Compound	Space group	Functional	Result
PaOCl2 (031) surface	Pbam	ML-r²SCAN	surface energy 0.33 J/m²
SrZn2P2(10-11) (P-3m1)/InN(0001)A (P63mc) heterointerface	-	ML-r²SCAN+rVV10 with HSE06 band edges	valence offset (film less substrate) 1.05 eV